Within ML-r2SCAN with hybrid band edges, an amorphous Mg0.6Nb0.4O1.16N0.29/Si gate stack (remark: a learned potential made the glass; this method failed a lab check) is found to have a ΔE_c (Mg0.6Nb0.4O1.16N0.29 minus Si) of 0.59 eV.